Estimates, from a fitted model

Table. ML-estimated energy gap [eV].
Ba0.1Ca0.9S is 4.3
Na4NiC4Se2N6 is 3.1
Fe0.04Mn0.96S is 2.8
Zn3GeF2Te4 is 1.2
LuCsSe2 (space group R-3m, No. 166) is 3.1
SnCoBaS4 is 1.7
La4O3NCl3 is 4.4
CuScSrO3 is 3.6
Al1.04Sb0.96CuS3.5 is 1.7
NaInS0.33Te1.67 is 1.7
Ge2Hg3K1.99Na0.01Se8 is 2.1
Y2Te0.6Se0.4O6 is 4.2
In0.72Ga0.28P is 1.7
LaBe2H7 (space group P41212) is 3.6
Pb0.8Sn0.1Se0.9S0.2 is 0.51
OsInS is 0.75
Ba0.06Fe0.94F2 is 5.2
PbBiO2I0.9Cl0.1 is 2.4
MoO0.21Se1.79 is 1.4
NaMg0.98Li0.02Sb is 0.9
Bi2S0.4Se2.6 is 0.38
KErS1.96O0.04 is 3.9
Rb0.98K0.02CuO2 is 1.7
KPCuS3 (space group Cmcm, No. 63) is 2.5